Machine-learning estimates, not calculations

4H-SiC (space group P63mc), nearest-neighbor pair of Bi on the Si site and substitutional Bi on the Si sublattice
functional: ML-HSE06
binding energy (positive if they attract) (Fermi level at the conduction band's bottom): -0.18 eV

monoclinic HfO2 (space group P21/c), W_Hf-W_Hf pair
functional: ML-HSE06
binding energy (positive if they attract) (between neutral defects): 0.17 eV